Rough figures, taken from calculations and perturbed at random.

The (−1/−2) charge transition level below the CBM for a defect pair of La on the Al site and C on the Al site in α-aluminum(III) oxide, according to approximate HSE06 hybrid DFT, is 2.6 eV.
If approximate HSE06 hybrid DFT is used for Al on Si's site in HfSiO4 (I41/amd), the resulting (+1/0) charge transition level below the CBM is about 7.51 eV.
In the approximate HSE06 hybrid DFT description of Al on Y's site next to N on O's site in cubic Y2O3 (Ia-3), the (0/−1) charge transition level below the CBM is 2.7 eV.
Next is a defect pair of Cl on the Se site and Cl on the Se site in 2H-tungsten(IV) selenide (P6<sub>3</sub>/mmc), where approximate HSE06 hybrid DFT puts the (0/−1) charge transition level below the CBM at 0.30 eV.
The predicted (0/−1) charge transition level below the CBM for Al on Ga's site next to interstitial N in wurtzite GaN (P63mc), using approximate HSE06 hybrid DFT, is about 0.42 eV.
Here the (−1/−2) charge transition level below the CBM for Si on the Hf site in ordered Hf<sub>0.5</sub>Zr<sub>0.5</sub>O<sub>2</sub> (Pc, chemically ordered alloy) (remark: some electrons of Si_Hf(-2) may be the host's own) is given by approximate HSE06 hybrid DFT as 1.27 eV.
According to approximate HSE06 hybrid DFT, the (0/−1) charge transition level below the CBM for Be on Si's site next to N on C's site in 4H-SiC (P63mc) equals about 2.86 eV.
Checked the approximate HSE06 hybrid DFT (−2/−3) charge transition level below the CBM for a W vacancy in 2H-tungsten(IV) sulfide (P6<sub>3</sub>/mmc) (remark: v_W(-3) may not be converged) and got 0.09 eV.
Q: What is the approximate HSE06 hybrid DFT (+1/0) charge transition level below the CBM for a defect pair of a C vacancy and F on the C site in 4H-carborundum? A: about 0.8 eV.
Within the approximate HSE06 hybrid DFT approximation, the (+1/−2) charge transition level below the CBM for Sn on In's site next to a vacancy of In in bixbyite In2O3 (Ia-3) (remark: the host may rearrange around Sn_In–v_In(+1)) takes the value 0.98 eV.
When S on P's site next to a vacancy of In in zinc-blende InP (F-43m) (remark: S_P–v_In can rearrange into a lower defect) is treated with approximate HSE06 hybrid DFT, the (0/−1) charge transition level below the CBM is 1.0 eV.
For C on O's site next to Mo on In's site in bixbyite In2O3 (Ia-3) (remark: C_O–Mo_In(+6) has rearranged away from the named sites; C_O–Mo_In(+6) may not be converged; the host may rearrange around C_O–Mo_In(+6); a level of C_O–Mo_In may be missing), approximate HSE06 hybrid DFT gives the (+6/+3) charge transition level below the CBM as about 0.9 eV.
Within the approximate HSE06 hybrid DFT approximation, the (0/−1) charge transition level below the CBM for In on Ge's site next to N on Ge's site in diamond-cubic Ge (Fd-3m) takes the value 0.53 eV.
